# Values estimated by a neural network for known or invented materials (not first-principles results)

Ni<sub>2</sub>SbSi (space group No. 225) by ML-hybrid DFT (HSE06) -> estimated band gap 0.0 eV
Be2GaO2(LaO3) (space group P-1) by ML-DFT (r2SCAN) -> electronic permittivity 3.8
HgAl2GeAs4 (space group I-42m) by ML-DFT (r2SCAN) -> shear modulus 38 GPa
NpNF (space group P4/nmm), (100) surface, from the bulk band edges by ML-DFT (r2SCAN) -> ionization potential 3.5 eV